Estimated by a model fitted to DFT

Within ML-estimated r²SCAN+rVV10, Pm-3m TbHg(100) on P21/c NdS2(100) (remark: this method failed a lab check: work of separation) is found to have a work of separation of 2.22 J/m^2.
Within ML-estimated r²SCAN+rVV10, PrAlO3(11-20) [R-3c]/ZrS3(001) [P21/m] is found to have a work of separation of 0.53 J/m^2.
Within ML-estimated r²SCAN+rVV10, NbB2(0001) [P6/mmm]/Rh2P(111) [Fm-3m] is found to have a work of separation of 4.32 J/m^2.
Within ML-estimated r²SCAN+rVV10, Nb6C5(110) [C2/m]/RbHoO2(0001) [R-3m] (remark: this method failed a lab check: work of separation) is found to have a work of separation of 0.46 J/m^2.
DyH2(111) [Fm-3m]/HfO2(111) [Fm-3m] was studied in ML-estimated r²SCAN+rVV10 (remark: this method failed a lab check: work of separation), where its work of separation equals 2.09 J/m^2.
Cu(001) on WO3(010) (monoclinic tungsten trioxide structure) was studied in ML-estimated r²SCAN+rVV10 (remark: this method failed a lab check: a work of adhesion's change between two substrates), where its work of separation equals 0.86 J/m^2.
Na2O(110) with a La(111) overlayer was studied in ML-estimated r²SCAN+rVV10 (remark: this method failed a lab check: a work of adhesion's change between two substrates), where its work of separation equals 1.49 J/m^2.
La(001) on LaPO4(010) (monazite structure) was studied in ML-estimated r²SCAN+rVV10 (remark: this method failed a lab check: a work of adhesion's change between two substrates), where its work of separation equals 0.82 J/m^2.
Within ML-estimated r²SCAN+rVV10, TaO2(110) [P42/mnm]/BiOCl(001) [P4/nmm] (remark: this method failed a lab check: work of separation) is found to have a work of separation of 0.64 J/m^2.
R-3c Ni3C(10-14) on Fd-3m HfMo2(111) was studied in ML-estimated r²SCAN+rVV10, where its work of separation equals 5.28 J/m^2.
Within ML-estimated r²SCAN+rVV10, Pnma Sr3GeO(001) on Fm-3m Rb2Se(110) is found to have a work of separation of 0.52 J/m^2.
Within ML-estimated r²SCAN+rVV10, Pnma ZrPtGe(001) on Cmcm TiSi2(021) is found to have a work of separation of 3.07 J/m^2.